crystal, symmetry, case, functional, result
MoO3, No. 159, temp. 300 K, ML-r2SCAN+U, isotopically pure lattice thermal conductivity 6.1 W/(m K)
In4GeSiP4, No. 160, temperature: 300, ML-r²SCAN, mean lattice thermal conductivity with one isotope of each element at 300 K by the Boltzmann equation in r2SCAN 30.7 W/(m K)
Ca3Mg2Si4SnP10, No. 1, -, ML-r2SCAN+rVV10, mean lattice thermal conductivity with one isotope of each element at 300 K by the Boltzmann equation in r2SCAN 1.76 W/(m K)
ScAuSi, No. 216, temp. 300 K, ML-r²SCAN, isotopically pure lattice thermal conductivity 15.0 W/(m K)
K16Ti15OsS40, No. 1, temp. 300 K, ML-r²SCAN, isotopically pure lattice thermal conductivity 0.62 W/(m K)
RbSrAs, No. 189, temp. 300 K, ML-r2SCAN+rVV10, isotopically pure lattice thermal conductivity 1.07 W/(m K)
Lu4AlGa3O12, No. 2, temp. 300 K, ML-r²SCAN, isotopically pure lattice thermal conductivity 7.3 W/(m K)
Cd4In8Sn4AsP15, No. 8, temperature: 300, ML-r2SCAN+rVV10, mean lattice thermal conductivity with one isotope of each element at 300 K by the Boltzmann equation in r2SCAN 20.8 W/(m K)
BiCoO(PO4), No. 2, temp. 300 K, ML-r2SCAN+U, isotopically pure lattice thermal conductivity 2.95 W/(m K)
Rb2Sr2SbAsO6, No. 4, temperature: 300, ML-r²SCAN, mean lattice thermal conductivity with one isotope of each element at 300 K by the Boltzmann equation in r2SCAN 0.74 W/(m K)
Li6PS5At, Cc, temperature: 300, ML-r2SCAN+rVV10, mean lattice thermal conductivity with one isotope of each element at 300 K by the Boltzmann equation in r2SCAN 1.35 W/(m K)
MgAl4SiAs6, No. 113, temperature: 300, ML-r²SCAN, mean lattice thermal conductivity with one isotope of each element at 300 K by the Boltzmann equation in r2SCAN 42 W/(m K)
Lu4PtPb3O14, Pmc21, temperature: 300, ML-r²SCAN, mean lattice thermal conductivity with one isotope of each element at 300 K by the Boltzmann equation in r2SCAN 2.26 W/(m K)
CaSO4, No. 198, temperature: 300, ML-r²SCAN, mean lattice thermal conductivity with one isotope of each element at 300 K by the Boltzmann equation in r2SCAN 1.26 W/(m K)
GdAsN5, No. 19, -, ML-r²SCAN, mean lattice thermal conductivity with one isotope of each element at 300 K by the Boltzmann equation in r2SCAN 1.89 W/(m K)
Be2Si2C3, No. 119, -, ML-r²SCAN, mean lattice thermal conductivity with one isotope of each element at 300 K by the Boltzmann equation in r2SCAN 103 W/(m K)
BaInF5, No. 19, temp. 300 K, ML-r2SCAN+U, isotopically pure lattice thermal conductivity 1.10 W/(m K)
Sr2Al3Se3S2, P63/mmc, at 300 K, ML-r2SCAN+rVV10, isotopically pure lattice thermal conductivity 6.2 W/(m K)
Li6WN4, No. 137, temperature: 300, ML-r²SCAN, mean lattice thermal conductivity with one isotope of each element at 300 K by the Boltzmann equation in r2SCAN 9.5 W/(m K)
MgF2, No. 120, temp. 300 K, ML-r²SCAN, isotopically pure lattice thermal conductivity 9.5 W/(m K)
Cr2UO6, No. 162, temp. 300 K, ML-r2SCAN+U, isotopically pure lattice thermal conductivity 25.6 W/(m K)
ZnAu2O4, No. 88, temp. 300 K, ML-r²SCAN, isotopically pure lattice thermal conductivity 6.0 W/(m K)
CsTiBO4, F-43m, at 300 K, ML-r²SCAN, isotopically pure lattice thermal conductivity 3.6 W/(m K)
TeO3, No. 166, temp. 300 K, ML-r²SCAN, isotopically pure lattice thermal conductivity 51 W/(m K)